Values estimated by a neural network for known or invented materials (not simulated directly):

tetragonal Cd2Mg14Ca21Ba3Se40 (space group I-4m2), (001) facet, from the bulk band edges by ML-HSE → ionization energy 5.1 eV
monoclinic UO3 (space group P2_1/c), (010) facet, from the bulk band edges by ML-r²SCAN → ionization energy 7.5 eV
monoclinic Ba9Si4Sn2Te21 (space group P2), (150) facet, from the bulk band edges by ML-r2SCAN+rVV10 → ionization energy 4.7 eV
K6MgBr6Cl2 (space group Fm-3m), (110) surface, from the bulk band edges by ML-r2SCAN+rVV10 → ionization energy 6.2 eV
orthorhombic Ba2Ge2Te5 (space group Pna2_1), (110) facet, from the bulk band edges by ML-r2SCAN+rVV10 → ionization energy 4.9 eV
K2NiRhF6 (space group I4/mmm), (103) surface, from the bulk band edges by ML-HSE → ionization energy 6.4 eV
La6WN8 (space group Fm-3m), (311) surface, from the bulk band edges by ML-HSE → ionization energy 2.7 eV
monoclinic C2H6Se6P2Pu (space group P2_1/c), (100) facet, from the bulk band edges by ML-HSE → ionization energy 5.9 eV
DyHgPO (space group R-3m), (0001) surface, from the bulk band edges by ML-HSE (remark: 4f levels left out) → ionization energy 4.6 eV
monoclinic TaRhO4 (space group P2/c), (11-1) facet, from the bulk band edges by ML-r²SCAN → ionization energy 6.1 eV
rhombohedral Fe2Se3O12 (space group R-3), (01-12) facet, from the bulk band edges by ML-HSE → ionization energy 10.3 eV
orthorhombic SO2F2 (space group Fmm2), (010) facet, from the bulk band edges by ML-r²SCAN → ionization energy 9.3 eV